Estimated by a model fitted to DFT

We ran estimated r²SCAN+rVV10 on Fd-3m LuIr2(100) on I41md TaAs(103) and found that its work of separation is 3 J/m². We ran estimated r²SCAN+rVV10 on Fd-3m SrPd2(111) on P6222 NbGe2(0001) and found that its work of separation is 2.2 J/m². We ran estimated r²SCAN+rVV10 on orthorhombic iron diphosphide (001) covered by cubic yttrium hexaboride (111) (remark: this method failed a lab check: work of separation) and found that its work of separation is 2.4 J/m². When Fd-3m HfMo2(100) on I4/mmm TiAl3(001) is calculated with estimated r²SCAN+rVV10, the work of separation is 4.3 J/m².